These calculated values have been blurred a little, so none is exact.

In the approximate HSE06 description of the fluorine-vacancy pair (FO–VO) in hexagonal lanthana (P-3m1, trigonal) (remark: a level of F_O(0) may be missing), the pair binding energy (> 0 is attractive) for neutral defects is 0.0 eV.
Next is the phosphorus-hydrogen pair (P<sub>Te</sub>–H<sub>i</sub>) in zinc blende cadmium telluride (F-43m, cubic), where approximate HSE06 puts the pair binding energy (> 0 is attractive) for Fermi level at the conduction band minimum at 1.1 eV.
Within the approximate r2SCAN+rVV10 with HSE06 band edges approximation, the n-SBH for MoP(10-11) (P-6m2)/Ag<sub>2</sub>GeO<sub>3</sub>(011) (P2<sub>1</sub>2<sub>1</sub>2<sub>1</sub>) (remark: this method failed a lab check: a barrier's change between two metals on one substrate) takes the value about -0.32 eV.
Note that the approximate r2SCAN solute–vacancy pair binding energy (negative = repulsive) for the ruthenium–vacancy pair moving on the tungsten sublattice in bcc tungsten is about 0.46 eV.
Modelling the AlAs/In<sub>0.1875</sub>Al<sub>0.8125</sub>As<sub>0.1875</sub>P<sub>0.8125</sub> heterojunction grown on GaAs(001) with approximate HSE06 + SOC, one finds that the valence band offset E<sub>v</sub>(AlAs) − E<sub>v</sub>(In<sub>0.1875</sub>Al<sub>0.8125</sub>As<sub>0.1875</sub>P<sub>0.8125</sub>) is about 0.2 eV.
Within approximate r2SCAN, the migration energy barrier along the [0 0 1] direction for interstitial chromium (Cr<sub>i</sub>) diffusion in orthorhombic disilicon dinitride oxide (q = +1, unpaired electrons: 5) comes to 0.21 eV.
The approximate HSE06 data give the (1 0 0) in-plane migration barrier for interstitial sulfur (S<sub>i</sub>) diffusion in monoclinic hafnia (q = +2) as about 2.7 eV.
Here the (4+/+) level's depth below the conduction band minimum for the gallium-nitrogen pair (GaZn–NO) in IGZO (InGaZnO<sub>4</sub>) (P2/m, monoclinic, ordered alloy) (remark: Ga_Zn–N_O(+4) may not be converged) is given by approximate HSE06 as 2.3 eV.
Question: For the Ba<sub>x</sub>Sr<sub>1−x</sub>HfO<sub>3</sub> (x = 0.5)/LaGa<sub>x</sub>Sc<sub>1−x</sub>O<sub>3</sub> (x = 0.25) heterojunction grown on Ba<sub>0.5</sub>Sr<sub>0.5</sub>HfO<sub>3</sub>(001), what is the valence band offset E<sub>v</sub>(Ba<sub>0.5</sub>Sr<sub>0.5</sub>HfO<sub>3</sub>) − E<sub>v</sub>(LaGa<sub>0.25</sub>Sc<sub>0.75</sub>O<sub>3</sub>) in approximate dielectric-dependent hybrid + SOC? Answer: about -0.36 eV.
For Zr on Hf's site next to a vacancy of Hf in HfO2 (Pca21) (remark: Zr_Hf–v_Hf(0) has rearranged away from the named sites; the host may rearrange around Zr_Hf–v_Hf(0); the host may rearrange around Zr_Hf–v_Hf(-1); Zr_Hf–v_Hf can rearrange into a lower defect), approximate PBE0 gives the (0/-) level relative to the valence band maximum as about 2.26 eV.
Within approximate r2SCAN with HSE06 band edges, the n-SBH for a Ga/diamond(001) Schottky junction (remark: this method failed its lab check) comes to about 4.62 eV.
Approximate r2SCAN | Ru migration by the vacancy mechanism in Pt (Fm-3m, fcc, on Pt's site, paired with a vacancy of Pt) (remark: The final single points moved r2SCAN's barrier by -0.27 eV, so it depends on the k-points, or on which electronic state a run finds) | activation energy of diffusion | 2.81 eV
